Task: estimate the ML-HSE06 result for cubic MnC3O3Cl (space group I-43m).
Answer: estimated least direct gap 5.17 eV

Task: estimate the ML-r2SCAN result for cesium aluminum hydride (CsAlH$_{4}$) (space group P4/nbm).
Answer: estimated least direct gap 4.58 eV

Q: What does ML-r²SCAN+rVV10 give for monoclinic LiPTe2 (space group C2/m)?
A: The estimated least direct gap is 0.66 eV.

Task: estimate the ML-r2SCAN result for Rb$_{2}$ZnPu$_{3}$O$_{12}$ (space group C2).
Answer: estimated least direct gap 0.93 eV

Q: What does ML-r2SCAN give for YTi$_{2}$O$_{4}$N (space group Cmcm)?
A: The estimated least direct gap is 2.26 eV.

Q: What does ML-HSE06 give for Rb2NbSBr5 (space group I4mm)?
A: The estimated least direct gap is 2.46 eV.

Task: estimate the ML-r²SCAN+rVV10 result for Mg4Sc5In3S16 (space group I222).
Answer: estimated least direct gap 1.88 eV

Task: estimate the ML-HSE06 result for C$_{2}$H$_{9}$Cl$_{2}$N$_{5}$ (space group P2$_{1}$/c).
Answer: estimated least direct gap 5.39 eV